tetragonal Y7ZrGa8Ni8Pt16 in P-4, tetragonal by ML-DFT (r2SCAN) → resistivity–mean free path product along the best axis 18.5 ×10⁻¹⁶ Ω m²
KFrCdH4 in P63 by ML-DFT (r2SCAN) → m*_h,∥c 1.41 m0
orthorhombic Na6Sr8Mn4Si13 (sodium strontium manganese silicide) in Imm2, orthorhombic by ML-DFT (r2SCAN) → reflectivity for light of wavelength 450 nm 42.2 %
CeBaNi4 in P21/m by ML-DFT (r2SCAN) → imaginary part of the dielectric function at 633 nm 21.5
monoclinic Sn3SbTe6 in P2_1/m, monoclinic by ML-r2SCAN+rVV10 → reflectivity for light of wavelength 650 nm 50.9 %
Sc3AgGa2 in P-3m1 by ML-DFT (r2SCAN) → θ_D 309 K
cubic Zr4C3N in Pm-3m, cubic by ML-DFT (r2SCAN) → C_abs/V of a small sphere in water (400–700 nm) 13.6 μm²/μm³
hexagonal Nb-Be-Al compound Nb2Be3Al in P6_3/mmc, hexagonal by ML-DFT (r2SCAN) → minimum plasma energy ħω_p 3.04 eV
orthorhombic La3MoO7 (lanthanum molybdenum oxide) in Cmcm, orthorhombic by ML-r2SCAN+U → energy separation to the next conduction band of the same spin 0.11 eV
monoclinic Ce(PO4)Br in C2/m, monoclinic by ML-r2SCAN+SOC → SOC-induced conduction-band spin splitting 0.0 meV
copper tantalum telluride (110) on top of Cu2CdSnTe4(001) by ML-r2SCAN+rVV10 with HSE06 band edges → conduction band offset (film relative to the substrate) 0.94 eV
rhombohedral Sc8PtSb4S3 in R-3m, rhombohedral by ML-DFT (r2SCAN) → θ_D 349 K
Ba2AuZn7 in P-4m2 by ML-DFT (r2SCAN) → DOS at the Fermi level 0.610 per eV per atom
tetragonal Sc-Ru-Bi compound ScRu15Bi4 in P4/mmm, tetragonal by ML-DFT (r2SCAN) → resistivity–mean free path product along the worst axis 34.8 ×10⁻¹⁶ Ω m²
orthorhombic Sr-Ni-Mg-Cu compound Sr2NiMgCu4 in Amm2, orthorhombic by ML-DFT (r2SCAN) → DOS at the Fermi level 0.485 per eV per atom
monoclinic In2B2SbAs in P2, monoclinic by ML-r2SCAN+rVV10 → θ_D 336 K